Estimated by a model fitted to DFT

| compound | functional | remark | separation work [J m-2] |
|---|---|---|---|
| MgAu(110) [Pm-3m] on Pd(111) [Fm-3m] | ML-r2SCAN+rVV10 | - | 3.16 |
| Ta(110) [Im-3m] on Ta3AlC2(0001) [P6_3/mmc] | ML-r2SCAN+rVV10 | - | 5.65 |
| Ti2AlN(0001) [P6_3/mmc] on CuGaSe2(110) [I-42d] | ML-r2SCAN+rVV10 | this method failed a lab check: work of separation | 2.96 |
| Ti3AlC(100) [Pm-3m] on ScGe(001) [Cmcm] | ML-r2SCAN+rVV10 | - | 2.83 |
| Pa-3 PdAs2(110) on I-42d AgInSe2(110) | ML-r2SCAN+rVV10 | this method failed a lab check: work of separation | 0.98 |
| WB(001) [I4_1/amd] on RbAlF4(001) [P4/mbm] | ML-r2SCAN+rVV10 | this method failed a lab check: work of separation | 0.22 |
| LaSe(100) [Fm-3m] on AlN(10-10) [P6_3mc] | ML-r2SCAN+rVV10 | this method failed a lab check: work of separation | 1.2 |
| CoPt(100) [P4/mmm] on GeSe(001) [Pnma] | ML-r2SCAN+rVV10 | this method failed a lab check: work of separation | 2.51 |
| Ti2O(10-10) [P-3m1] on Nb(110) [Im-3m] | ML-r2SCAN+rVV10 | - | 4.43 |
| MoS2(0001) [P6_3/mmc] on K3Bi(0001) [P6_3/mmc] | ML-r2SCAN+rVV10 | - | 0.45 |
| Pnma BiF3(101) on P4/mmm K2PdCl4(100) | ML-r2SCAN+rVV10 | - | 0.27 |
| TaRu(110) [P4/mmm] on YMg(111) [Pm-3m] | ML-r2SCAN+rVV10 | - | 2.87 |